Surrogate-model predictions

Q: What does ML-estimated r2SCAN+rVV10 give for Sc5Si3(10-10) on top of CaP(10-10) (remark: this method failed a lab check: work of separation)?
A: The work of separation is 2.39 J/m².

Q: What does ML-estimated r2SCAN+rVV10 give for NdCd(111) on top of WSi2(001)?
A: The work of separation is 2.84 J/m².

Q: What does ML-estimated r2SCAN+rVV10 give for La2BiO2(101) on top of Ti5Al2C3(0001)?
A: The work of separation is 2.67 J/m².

Q: What does ML-estimated r2SCAN+rVV10 give for Ti8C5(01-12) on top of Sm(0001)?
A: The work of separation is 2.57 J/m².

Q: What does ML-estimated r2SCAN+rVV10 give for Hf3Ge(100) on top of Li(100)?
A: The work of separation is 1.9 J/m².

Q: What does ML-estimated r2SCAN+rVV10 give for tetragonal MoO2(100) on top of TiSi2(010) (Fddd)?
A: The work of separation is 2.52 J/m².

Task: estimate the ML-estimated r2SCAN+rVV10 result for PtSn(10-10) on top of AgAlS2(110) (remark: this method failed a lab check: work of separation).
Answer: work of separation 0.75 J/m²

Task: estimate the ML-estimated r2SCAN+rVV10 result for Na2Te(111) on top of ErNiSb(110).
Answer: work of separation 0.57 J/m²

Q: What does ML-estimated r2SCAN+rVV10 give for Ag2F(10-10) on top of CrN(100) (remark: this method failed a lab check: work of separation)?
A: The work of separation is 2.32 J/m².

Task: estimate the ML-estimated r2SCAN+rVV10 result for BaSe(100) on top of BaSiF6(11-20).
Answer: work of separation 0.31 J/m²

Q: What does ML-estimated r2SCAN+rVV10 give for Fm-3m CoSi2(111) on Fm-3m KF(100) (remark: this method failed a lab check: work of separation)?
A: The work of separation is 0.43 J/m².

Q: What does ML-estimated r2SCAN+rVV10 give for Pd20Te7(11-20) on top of PtIn2(110)?
A: The work of separation is 2.08 J/m².